These calculated values have been blurred a little, so none is exact

Compound & Space group & System & Theory & Remark & Result \\
\hline
α-quartz SiO2 & P3_221, trigonal & As_Si–v_O complex & approximate HSE06 & the host may rearrange around As_Si–v_O(+1) & (+1/0) defect level above the top of the valence band 4.65 eV \\
monoclinic HfO2 & - & F_O–Y_Hf complex & approximate HSE06 & at or just beyond a band edge in HSE06 & (-1/-2) defect level above the top of the valence band 5.65 eV \\
wurtzite AlN & P63mc & Be on Al's site next to a vacancy of N & approximate HSE06 & - & (+2/+1) defect level above the top of the valence band 2.02 eV \\
4H-SiC & - & O_C–v_C complex & approximate HSE06 & - & (+4/+2) defect level above the top of the valence band 0.13 eV \\
β-Si3N4 & - & Ge_Si–Si_N complex & approximate HSE06 & some electrons of Ge_Si–Si_N(-3) may be the host's own; Ge_Si–Si_N can rearrange into a lower defect & (-1/-3) defect level above the top of the valence band 5.7 eV \\
α-Al2O3 & R-3c & C on Al's site next to Cl on O's site & approximate HSE06 & C_Al–Cl_O(-3) has rearranged away from the named sites; C_Al–Cl_O(-4) can rearrange into a lower defect; C_Al–Cl_O(-4) has rearranged away from the named sites; C_Al–Cl_O(-4) may not be converged; C_Al–Cl_O can rearrange into a lower defect & (-3/-4) defect level above the top of the valence band 6.66 eV \\